# Properties predicted by machine learning for real and hypothetical materials (not first-principles results)

glassy NaGeSe (atomic ratio Na:Ge:Se = 4:33:63); ML-r²SCAN with HSE06's shift (remark: a learned potential made the glass; this method failed a lab check); predicted Tauc optical gap 1.49 eV
GaS monolayer contacted by Ir(110); ML-r²SCAN+rVV10; unrelaxed work of adhesion 1.43 J/m2
glassy Zn30.8Zr6.4W3.4Bi2.1O57.2; ML-r²SCAN with HSE06's shift (remark: a learned potential made the glass; this method failed a lab check); predicted Tauc optical gap 3.45 eV
TlCaBr3 (space group Pnma), temperature: 300; ML-r2SCAN meta-GGA; lattice contribution to the thermal conductivity at 300 K (directional average, single isotope per element, r2SCAN + BTE) 0.39 W/mK
ordered Ba0.5Ca0.5Fe2O4 (space group Imm2), interchange of one Ba atom and one Ca atom, charge: 0; ML-r2SCAN meta-GGA; E_f (close antisite pair) 1.13 eV
Zn0.5625Cd0.4375Se/AlAs0.125Sb0.875 on InP(001); ML-HSE06+SOC (remark: this method failed a lab check); valence-band offset (Zn0.5625Cd0.4375Se minus AlAs0.125Sb0.875) -1.32 eV
Zn5Pt3 (104) surface (space group P4/mmm); ML-RPBE; electron work function 4.59 eV
Sm2AuPS2 (114) surface (space group I-4m2), from the bulk band edges; ML-HSE06 hybrid DFT (remark: 4f levels left out); VBM depth below vacuum 4.59 eV
Ti3ZnHg4 (space group Pmmm); ML-r2SCAN meta-GGA; plasma energy ħω_p 3.28 eV
β-Ga2O3(100) with a RhTe2 overlayer; ML-r²SCAN with HSE06 band edges (remark: this method failed a lab check); Schottky barrier Φn 1.28 eV
Be6Sr2BaAs6 (10-11) surface (space group P-31m); ML-r2SCAN meta-GGA; surface energy per unit area 0.48 J/m2
Nb2Si (space group Pnma), interchange of one Nb atom and one Si atom, charge: 0; ML-r2SCAN meta-GGA; E_f (close antisite pair) 3.89 eV
N-terminated diamond(001) with a NiB overlayer; ML-r2SCAN meta-GGA; γ_int 3.19 J/m2
film of Ga(010) on YF3(001); ML-r²SCAN+rVV10 (remark: this method failed a lab check); work of interfacial separation per unit area 0.48 J/m2
CaCrSe2O8 (space group R-3); ML-r²SCAN+U; hole effective mass mh* 9.5 m0
In0.3125Ga0.6875As0.125P0.875/Al0.125Ga0.875As0.1875Sb0.8125 heterojunction grown on In0.375Al0.625As(001); ML-HSE06+SOC (remark: this method failed a lab check); valence-band offset (In0.3125Ga0.6875As0.125P0.875 minus Al0.125Ga0.875As0.1875Sb0.8125) -0.89 eV
ordered ZnTe0.5Se0.5 (space group Cm), nitrogen dopant on a tellurium site; ML-HSE06 hybrid DFT (remark: further charges may be stable); ε(0/1−) − Ev 0.03 eV
RbNaAs (space group R-3m), (0001) surface; ML-r2SCAN meta-GGA; VBM depth below vacuum 1.53 eV
V2HgO6 (space group C2/m), nitrogen dopant on an oxygen site; ML-HSE06 hybrid DFT (remark: further charges may be stable); ε(1+/0) − Ev 1.01 eV
Bi12Y5La15C4S4 (010) surface (space group Immm); ML-r2SCAN meta-GGA; adsorption energy of H2O calculated with the r²SCAN functional -0.92 eV
Ca2B2O5 (space group P-1); ML-r2SCAN meta-GGA (remark: without LO-TO splitting); highest Γ-point phonon frequency 1461 cm-1
CsSbGeSe3 (space group P21/m), neutral Ge vacancy, Ge-rich; ML-r²SCAN+rVV10; ΔEf 1.26 eV
HfLaSbO6 (010) surface (space group P21/c); ML-r²SCAN+rVV10; VBM depth below vacuum 6.63 eV
TaON(100) covered by SrCu2O2(100); ML-r²SCAN+rVV10 with HSE06 band edges; valence-band offset (SrCu2O2 minus TaON) 1.74 eV
Rb2Zn4Mg2In2TeS9 (space group C2); ML-r2SCAN meta-GGA; electronic part of the relative permittivity at the r²SCAN level 4.68
glassy Zr19.3Hf7.3Ti6.7O66.7; ML-r2SCAN meta-GGA (remark: a learned potential made the glass); static k value 23.6
ordered Er2Mg0.25Zn0.75S4 (space group P213); ML-r²SCANh; static dielectric constant κ 12.9
RhW/amorphous ZrO2, with 4.5 interfacial O atoms per nm²; ML-r2SCAN meta-GGA (remark: a learned potential made the glass; this method failed a lab check); WF_eff 4.62 eV
InGaAs (In fraction 0.875)/AlAs heterojunction grown on GaAs0.125P0.875(110); ML-HSE06+SOC (remark: this method failed a lab check); conduction-band offset (AlAs minus In0.875Ga0.125As) 0.49 eV
tetragonal BaTiO3(100) covered by AlF3(0001); ML-r²SCAN+rVV10 with HSE06 band edges; valence-band offset (AlF3 minus BaTiO3) -4.83 eV
PbI2 monolayer contacted by In(001); ML-r²SCAN+rVV10; unrelaxed work of adhesion 0.24 J/m2
Cu4CsS4 (01-13) surface (space group P-3m1); ML-RPBE; carbon adsorption energy calculated with the RPBE functional 3.87 eV